ML-r2SCAN gives trigonal Fe3Ga (P3m1) a highest phonon frequency of 303 cm-1.

ML-r²SCAN+rVV10 gives HgBe4Te5 (R3m) a highest phonon frequency of 541 cm-1.